## AlAs₀.₁₂₅P₀.₈₇₅/GaAs₀.₆₈₇₅P₀.₃₁₂₅ heterostructure, (110) orientation, at the in-plane lattice constant of GaAs
ML-HSE06 + spin-orbit coupling results
remark: this method failed a lab check
CBO (GaAs₀.₆₈₇₅P₀.₃₁₂₅ − AlAs₀.₁₂₅P₀.₈₇₅): 0.3 eV

## Co₄InNi₂Dy₄ [Pm]
ML-r2SCAN results
bulk modulus B_0: 91 GPa

## KTa0.5Nb0.5O3/NaTaO3 on LSAT(001)
an ML model of a dielectric-dependent hybrid + spin-orbit coupling results
remark: this method failed a lab check
VBO (KTa₀.₅Nb₀.₅O₃ − NaTaO₃): 0.3 eV

## potassium niobate/SrHf₀.₂₅Sn₀.₇₅O₃ heterostructure, (001) orientation, at the in-plane lattice constant of PbTiO₃
an ML model of a dielectric-dependent hybrid + spin-orbit coupling results
remark: this method failed a lab check
VBO (KNbO₃ − SrHf₀.₂₅Sn₀.₇₅O₃): 0.6 eV